Values estimated by a neural network for known or invented materials (not simulated directly).

| formula | symmetry | method | estimated minimum direct band gap [eV] |
|---|---|---|---|
| monoclinic Mg<sub>2</sub>CrSc<sub>2</sub>O<sub>8</sub> | P2<sub>1</sub>/c | ML-r2SCAN+U | 1.09 |
| KZrIO6 | P312 | ML-hybrid DFT (HSE06) | 4.06 |
| triclinic CsScSe<sub>3</sub> | P-1 | ML-hybrid DFT (HSE06) | 2.12 |
| rhombohedral Cs<sub>2</sub>K<sub>2</sub>NiSnBr<sub>10</sub> | R-3m | ML-r2SCAN+U+rVV10 | 1.98 |
| monoclinic RbNa<sub>2</sub>HgF<sub>6</sub> | C2/m | ML-DFT (r2SCAN) | 0.61 |
| triclinic LiK<sub>4</sub>F<sub>7</sub> | P1 | ML-hybrid DFT (HSE06) | 4.26 |
| orthorhombic NiCoRhO<sub>4</sub> | Imma | ML-hybrid DFT (HSE06) | 1.31 |
| monoclinic Li<sub>2</sub>BaZnGeO<sub>5</sub> | P2<sub>1</sub> | ML-SCAN | 3.90 |
| rhombohedral Ag<sub>2</sub>GeCl<sub>6</sub> | R-3 | ML-r2SCAN+rVV10 | 2.32 |
| monoclinic LiCaLaTeO<sub>6</sub> | Pc | ML-hybrid DFT (HSE06) | 5.63 |
| rhombohedral Co<sub>6</sub>B<sub>6</sub>Te<sub>3</sub>SeO<sub>30</sub> | R-3 | ML-hybrid DFT (HSE06) | 3.42 |
| Ba2ZnO2F2 | Cmce | ML-hybrid DFT (HSE06) | 4.44 |